{"compound": "MgIn₂S₄(100) (Fd3̄m)/Pb₂ZrTiO₆(100) (I4mm) [perovskite (110)] junction", "method": "ML-r²SCAN+rVV10 with HSE06 band edges", "valence band offset (film relative to the substrate) [eV]": 0.3}
{"compound": "RbSmSe₂(101̄1) (R3̄m)/As₂Te₃(001) (C2/m) junction, lattice match 2", "method": "ML-r²SCAN+rVV10 with HSE06 band edges", "remark": "4f levels left out", "valence band offset (film relative to the substrate) [eV]": -0.8}
{"compound": "Ho₂O₂Se(0001) (P3̄m1)/MgAl₂C₂(0001) (P3̄m1) junction, lattice match 2", "method": "ML-r²SCAN+rVV10 with HSE06 band edges", "remark": "4f levels left out", "valence band offset (film relative to the substrate) [eV]": -1.3}
{"compound": "P42/mnm MgSb2O6(001) on P4/nmm Bi2OS2(001)", "method": "ML-r²SCAN+rVV10 with HSE06 band edges", "valence band offset (film relative to the substrate) [eV]": -1.9}
{"compound": "P-3m1 HfS2(0001) on Pa-3 PtP2(100)", "method": "ML-r²SCAN+rVV10 with HSE06 band edges", "valence band offset (film relative to the substrate) [eV]": -0.6}
{"compound": "ZnGeAs₂(110) (I4̄2d)/RuIn₃(101) (P4₂/mnm) junction", "method": "ML-r²SCAN+rVV10 with HSE06 band edges", "valence band offset (film relative to the substrate) [eV]": 0.0}
{"compound": "VFeSb(110) (F4̄3m)/RbBr(110) (Fm3̄m) junction", "method": "ML-r²SCAN+rVV10 with HSE06 band edges", "valence band offset (film relative to the substrate) [eV]": 3.6}
{"compound": "OsAl₂(001) (I4/mmm)/InGaP₂(112) (P4̄m2) [zincblende (110)] junction", "method": "ML-r²SCAN+rVV10 with HSE06 band edges", "valence band offset (film relative to the substrate) [eV]": 0.1}
{"compound": "MnTe(0001) (P6₃/mmc)/InP(111)B (F4̄3m) junction, lattice match 2", "method": "ML-r²SCAN+rVV10 with HSE06 band edges", "valence band offset (film relative to the substrate) [eV]": 0.3}
{"compound": "P63/mmc K3Bi(10-10) on P-3m1 BaMg2As2(0001)", "method": "ML-r²SCAN+rVV10 with HSE06 band edges", "valence band offset (film relative to the substrate) [eV]": 0.7}
{"compound": "Ba₂PCl(101̄4) (R3̄m)/Na₂Se(110) (Fm3̄m) junction", "method": "ML-r²SCAN+rVV10 with HSE06 band edges", "valence band offset (film relative to the substrate) [eV]": 1.2}
{"compound": "SiO₂(101̄0) (P3₂21)/InSb(110) (F4̄3m) junction, lattice match 2", "method": "ML-r²SCAN+rVV10 with HSE06 band edges", "valence band offset (film relative to the substrate) [eV]": -4.0}
{"compound": "KBr(100) (Fm3̄m)/ScAlN₂(110) (Pmc2₁) [wurtzite (10-10)] junction, lattice match 2", "method": "ML-r²SCAN+rVV10 with HSE06 band edges", "valence band offset (film relative to the substrate) [eV]": -2.1}
{"compound": "PbTe(110) (Fm3̄m)/CuInS₂(101) (I4̄2d) junction", "method": "ML-r²SCAN+rVV10 with HSE06 band edges", "valence band offset (film relative to the substrate) [eV]": 0.3}
{"compound": "NaI(100) (Fm3̄m)/AgCoO₂(101̄0) (P6₃/mmc) junction", "method": "ML-r²SCAN+rVV10 with HSE06 band edges", "valence band offset (film relative to the substrate) [eV]": -0.1}
{"compound": "AgAlTe₂(101) (I4̄2d)/KPrS₂(101̄4) (R3̄m) junction", "method": "ML-r²SCAN+rVV10 with HSE06 band edges", "remark": "4f levels left out", "valence band offset (film relative to the substrate) [eV]": 1.1}
{"compound": "SiO₂(001) (P4₁2₁2)/BaS₃(001) (P4̄2₁m) junction", "method": "ML-r²SCAN+rVV10 with HSE06 band edges", "valence band offset (film relative to the substrate) [eV]": -3.3}
{"compound": "AlAs(110) (F4̄3m)/CdSe(110) (F4̄3m) junction", "method": "ML-r²SCAN+rVV10 with HSE06 band edges", "valence band offset (film relative to the substrate) [eV]": 0.6}
{"compound": "LiCl(100) (Fm3̄m)/YNiBi(110) (F4̄3m) junction", "method": "ML-r²SCAN+rVV10 with HSE06 band edges", "valence band offset (film relative to the substrate) [eV]": -5.2}
{"compound": "Pna21 BeSiN2(010) on Pnma GeS(100)", "method": "ML-r²SCAN+rVV10 with HSE06 band edges", "valence band offset (film relative to the substrate) [eV]": -2.1}
{"compound": "Bi₂S₃(100) (Pnma)/OsP₂(010) (Pnnm) junction", "method": "ML-r²SCAN+rVV10 with HSE06 band edges", "valence band offset (film relative to the substrate) [eV]": -0.5}
{"compound": "CaO(100) (Fm3̄m)/WS₂(0001) (P6₃/mmc) junction", "method": "ML-r²SCAN+rVV10 with HSE06 band edges", "valence band offset (film relative to the substrate) [eV]": -0.1}
{"compound": "ThO₂(110) (Fm3̄m)/AlInAs₂(001) (P4̄m2) [zincblende (100)] junction", "method": "ML-r²SCAN+rVV10 with HSE06 band edges", "valence band offset (film relative to the substrate) [eV]": -3.1}
{"compound": "RbNdS₂(101̄1) (R3̄m)/CdS(110) (F4̄3m) junction", "method": "ML-r²SCAN+rVV10 with HSE06 band edges", "remark": "4f levels left out", "valence band offset (film relative to the substrate) [eV]": 0.1}
{"compound": "La₂SiO₅(010) (P2₁/c)/GaGeTe(0001) (R3̄m) junction", "method": "ML-r²SCAN+rVV10 with HSE06 band edges", "valence band offset (film relative to the substrate) [eV]": -2.2}
{"compound": "Cs₂PtCl₆(111) (Fm3̄m)/MgO(100) (Fm3̄m) junction", "method": "ML-r²SCAN+rVV10 with HSE06 band edges", "valence band offset (film relative to the substrate) [eV]": -1.2}
{"compound": "Sr₃GeO(100) (Pnma)/AgAlSe₂(110) (I4̄2d) junction, lattice match 2", "method": "ML-r²SCAN+rVV10 with HSE06 band edges", "valence band offset (film relative to the substrate) [eV]": 1.9}
{"compound": "Sr₂Nb₂O₇(010) (Cmc2₁)/Te(101̄0) (P3₁21) junction", "method": "ML-r²SCAN+rVV10 with HSE06 band edges", "valence band offset (film relative to the substrate) [eV]": -2.9}
{"compound": "Ga₂AsP(100) (P4̄m2) [zincblende (110)]/Pb₂O₃(101̄) (P2₁/c) junction", "method": "ML-r²SCAN+rVV10 with HSE06 band edges", "valence band offset (film relative to the substrate) [eV]": 1.2}
{"compound": "ZnS(110) (F4̄3m)/HgF₂(110) (Fm3̄m) junction, lattice match 2", "method": "ML-r²SCAN+rVV10 with HSE06 band edges", "valence band offset (film relative to the substrate) [eV]": 2.0}
{"compound": "P4/mmm K2PdCl4(001) on I4/mmm BaO2(110)", "method": "ML-r²SCAN+rVV10 with HSE06 band edges", "valence band offset (film relative to the substrate) [eV]": -1.3}
{"compound": "Pnma LaBO3(101) on Pm-3m K3AuO(110)", "method": "ML-r²SCAN+rVV10 with HSE06 band edges", "valence band offset (film relative to the substrate) [eV]": -2.5}